Estimated by a model fitted to DFT

We ran estimated HSE on a pair made of a F-for-O substitution and Ni at an interstitial site in α-Al2O3 and found that its pairing energy (neutral pair from neutral constituents, isolated defects minus complex) is 1.45 eV.
When a pair made of Co at an interstitial site and F at an interstitial site in Si is calculated with ML-estimated HSE, the pairing energy (neutral pair from neutral constituents, isolated defects minus complex) is 1.57 eV.
When a pair made of a Be-for-Si substitution and a Ga-for-Si substitution in quartz (SiO2) (space group P3221) is calculated with ML-predicted HSE, the pairing energy (Fermi level at the conduction band minimum, isolated defects minus complex) is -2.01 eV.
We ran ML-HSE on Lu on Ga's site next to interstitial Mn in beta-Ga2O3 (space group C2/m) and found that its pairing energy (neutral pair from neutral constituents, isolated defects minus complex) is 0.12 eV.
When a pair made of a Zr-for-Ca substitution and O at an interstitial site in cubic CaF2 is calculated with ML-predicted HSE, the pairing energy (Zr_Ca^{2+} + O_i^{0} ⇌ (Zr_Ca-O_i)^{2+}, isolated defects minus complex) is 0.27 eV.
When a pair made of a Ti-for-Zr substitution and a Zr antisite on the O site in monoclinic ZrO2 (space group P21/c) is calculated with ML-predicted HSE, the pairing energy (Fermi level at the host's own trapped hole's level, isolated defects minus complex) is 0.87 eV.
When a pair made of an As-for-In substitution and a Se-for-P substitution in InP is calculated with ML-predicted HSE, the pairing energy (neutral pair from neutral constituents, isolated defects minus complex) is 0.59 eV.
When Se on O's site next to interstitial N in cubic Y2O3 (space group Ia-3) is calculated with ML-HSE, the pairing energy (Se_O^{2+} + N_i^{2+} ⇌ (Se_O-N_i)^{4+}, isolated defects minus complex) is -0.4 eV.
When a pair made of a Ba-for-Ga substitution and a Fe-for-Ga substitution in GaN is calculated with ML-predicted HSE, the pairing energy (neutral pair from neutral constituents, isolated defects minus complex) is 0.44 eV.
We ran ML-predicted HSE on a pair made of an In vacancy and Li at an interstitial site in bixbyite In2O3 (space group Ia-3) and found that its pairing energy (V_In^{0} + Li_i^{+} ⇌ (V_In-Li_i)^{+}, isolated defects minus complex) is 0.95 eV.
We ran estimated HSE on a pair made of a Nb-for-Hf substitution and Cu at an interstitial site in monoclinic HfO2 (space group P21/c) and found that its pairing energy (Fermi level at the host's own trapped hole's level, isolated defects minus complex) is -0.8 eV.
We ran surrogate HSE on a pair made of a P-for-Si substitution and a Zr-for-Si substitution in beta-Si3N4 (space group P63/m) and found that its pairing energy (P_Si^{-} + Zr_Si^{0} ⇌ (P_Si-Zr_Si)^{-}, isolated defects minus complex) is 1.01 eV.
When a pair made of a Na-for-In substitution and a Sn-for-In substitution in InGaZnO4 (space group P2/m) (compositionally ordered alloy) is calculated with ML-predicted HSE, the pairing energy (Na_In^{0} + Sn_In^{+} ⇌ (Na_In-Sn_In)^{+}, isolated defects minus complex) is 0.19 eV.
When a pair made of an Al substitutional and a Te substitutional in diamond (C) is calculated with ML-HSE, the pairing energy (neutral pair from neutral constituents, isolated defects minus complex) is 3.67 eV.
When a pair made of a Si-for-Mo substitution and K at an interstitial site in 2H-MoS2 (space group P63/mmc) is calculated with estimated HSE, the pairing energy (Si_Mo^{2-} + K_i^{+} ⇌ (Si_Mo-K_i)^{-}, isolated defects minus complex) is 1.13 eV.
When a pair made of an I-for-O substitution and a Zr-for-Cu substitution in cuprite (Cu2O) is calculated with surrogate HSE, the pairing energy (Fermi level at the valence band maximum, isolated defects minus complex) is -0.24 eV.